compound & space group & system & theory & remark & ionization energy [eV] \\
\hline
Cs3Sb(NO2)6 & Fm-3, #202 & (100) face, from the bulk band edges & ML-r2SCAN+U & - & 5.82 \\
SnS3 & P-421m & (201) surface, from the bulk band edges & ML-r2SCAN+rVV10 & - & 5.74 \\
Sr8HfTi3O16 & P21/m, #11 & (001) face, from the bulk band edges & ML-r2SCAN & - & 4.12 \\
MoBr2F & C2/c, #15 & (130) face, from the bulk band edges & ML-r2SCAN+U & - & 6.77 \\
ZrO2 & Fdd2, #43 & (010) face, from the bulk band edges & ML-HSE06 & - & 8.69 \\
Na(ClO2)F2 & Cmcm, #63 & (110) face, from the bulk band edges & ML-HSE06 & - & 8.70 \\
BeSiP2 & Pna21, #33 & (010) face, from the bulk band edges & ML-r2SCAN & - & 5.69 \\
Ba2YAg5Se6 & C2/m & (31-1) surface, from the bulk band edges & ML-HSE06 & - & 4.97 \\
H2TaF7 & C2/c, #15 & (001) face, from the bulk band edges & ML-HSE06 & - & 11.77 \\
NaTcSe4 & I41/a, #88 & (112) face, from the bulk band edges & ML-r2SCAN & - & 5.69 \\
GaAl2BO6 & Pnma & (102) surface, from the bulk band edges & ML-r2SCAN & - & 8.26 \\
BaSiN2 & P21/c, #14 & (101) face, from the bulk band edges & ML-r2SCAN & - & 2.70 \\
Nd3Si2O8Cl & C2/c, #15 & (100) face, from the bulk band edges & ML-r2SCAN & 4f levels left out & 6.67 \\
Rb2Rh3S4 & Fmmm & (102) surface, from the bulk band edges & ML-r2SCAN & - & 4.15 \\
Al2SnO5 & P-1, #2 & (010) face, from the bulk band edges & ML-HSE06 & - & 8.07 \\
Ag2GeSe2Te & Cmc21 & (110) surface, from the bulk band edges & ML-r2SCAN+rVV10 & - & 5.37 \\